Machine-learning estimates for materials that may not exist.

When amorphous Ge16Si8Te76 is calculated with ML-r2SCAN+D3 (remark: a learned potential made the glass), the ΔE_form is 0.06 eV atom⁻¹.

We ran ML-r2SCAN with hybrid band edges on the a-Tm₂O₃/4H-SiC insulator-semiconductor interface (remark: a learned potential made the glass; this method failed a lab check; 4f levels left out) and found that its conduction-edge offset (Tm₂O₃ relative to 4H-SiC) is -0.08 eV.